Machine-learning estimates, not calculations

TmAu(110)/Y3Al5O12(110) interface / estimated r2SCAN+rVV10 (remark: this method failed a lab check: work of separation) / work of interfacial separation: 2.17 J/m2
TaIr3(111)/BaMoO3(111) interface / estimated r2SCAN+rVV10 / work of interfacial separation: 4.05 J/m2
P4/nmm SnO(001) on F-43m AlP(100) / estimated r2SCAN+rVV10 / work of interfacial separation: 0.74 J/m2
PdF4(010)/WS2(0001) interface / estimated r2SCAN+rVV10 / work of interfacial separation: 0.79 J/m2
Yb(110)/LaRu2(111) interface / estimated r2SCAN+rVV10 / work of interfacial separation: 1.97 J/m2
Pnnm FeP2(010) on R-3m Sr3V2O8(0001) / estimated r2SCAN+rVV10 / work of interfacial separation: 0.41 J/m2
Be(0001) in contact with HfGeO4(112) / estimated r2SCAN+rVV10 (remark: this method failed a lab check: a work of adhesion's change between two substrates) / work of separation (WoS): 1.77 J/m2
Gd2BiO2(001)/TaBO4(110) interface / estimated r2SCAN+rVV10 (remark: this method failed a lab check: work of separation) / work of interfacial separation: 2.42 J/m2